A fitted model's guesses (not simulated directly).

According to ML-DFT (r2SCAN), Zr4W5Mo3 in R-3m has a formation energy of -0.1 eV/atom. At the ML-DFT (r2SCAN) level, SrPd₄Au₈ in I4/mmm shows a formation energy of -0.3 eV/atom. At the ML-r2SCAN+U level, Li₅MnF₈ in Cmmm shows a formation energy of -3.1 eV/atom. At the ML-r2SCAN+rVV10 level, FrMgNdCl₆ in C2/c shows a formation energy of -2.5 eV/atom.